Task: estimate the ML-r2SCAN+rVV10 result for Fm-3m BaSe(100) on F-43m InP(110) (remark: this method failed a lab check).
Answer: work of separation W_sep 0.4 J/m2

Task: estimate the ML-r2SCAN+rVV10 result for the orthorhombic SrCO3(001)/cubic CsAu(110) interface (remark: this method failed a lab check).
Answer: work of separation W_sep 0.6 J/m2

Task: estimate the ML-r2SCAN+rVV10 result for the face-centered cubic Pt(111)/tetragonal BaMoO4(001) interface (remark: this method failed a lab check).
Answer: work of separation W_sep 0.8 J/m2

Q: What does ML-r2SCAN+rVV10 give for I4/mmm WSi2(110) on Pnnm CuSe2(001) (remark: this method failed a lab check)?
A: The work of separation W_sep is 1.8 J/m2.

Q: What does ML-r2SCAN+rVV10 give for P-4m2 HgCdTe2(100) [zincblende (110)] on F-43m SiGe(110) (remark: this method failed a lab check)?
A: The work of separation W_sep is 1.2 J/m2.

Q: What does ML-r2SCAN+rVV10 give for I4/m Ti5Se4(110) on Pm-3m Pd3Sn(111) (remark: this method failed a lab check)?
A: The work of separation W_sep is 1.6 J/m2.

Task: estimate the ML-r2SCAN+rVV10 result for the body-centered cubic Mo(110)/rhombohedral InSe(0001) interface (remark: this method failed a lab check).
Answer: work of separation W_sep 1.6 J/m2

Task: estimate the ML-r2SCAN+rVV10 result for the InSe(0001) (P63/mmc)/rhombohedral CuRhO2(10-14) interface (remark: this method failed a lab check).
Answer: work of separation W_sep 0.6 J/m2

Q: What does ML-r2SCAN+rVV10 give for the rutile-type IrO2(100)/orthorhombic Bi2TeO5(100) interface (remark: this method failed a lab check)?
A: The work of separation W_sep is 1.3 J/m2.

Q: What does ML-r2SCAN+rVV10 give for the SiO2(101) (I-42d)/trigonal HfS2(0001) interface (remark: this method failed a lab check)?
A: The work of separation W_sep is 0.8 J/m2.

Task: estimate the ML-r2SCAN+rVV10 result for the monoclinic CuAl(001)/tetragonal AlInP2(112) [zincblende (110)] interface (remark: this method failed a lab check).
Answer: work of separation W_sep 1.6 J/m2

Task: estimate the ML-r2SCAN+rVV10 result for P42/mnm ZnF2(100) on P3221 SiO2(10-10) (remark: this method failed a lab check).
Answer: work of separation W_sep 2.7 J/m2

Q: What does ML-r2SCAN+rVV10 give for the cubic CaTe(100)/cubic Th3P4(110) interface (remark: this method failed a lab check)?
A: The work of separation W_sep is 0.8 J/m2.

Task: estimate the ML-r2SCAN+rVV10 result for the 3C-Ag(100)/tetragonal CuAlS2(110) interface (remark: this method failed a lab check).
Answer: work of separation W_sep 0.9 J/m2

Task: estimate the ML-r2SCAN+rVV10 result for the cubic SnTe(100)/cubic Si(110) interface, lattice match 4 (remark: this method failed a lab check).
Answer: work of separation W_sep 1.3 J/m2

Q: What does ML-r2SCAN+rVV10 give for the rhombohedral LiRhO2(10-14)/hexagonal GaS(0001) interface (remark: this method failed a lab check)?
A: The work of separation W_sep is 0.5 J/m2.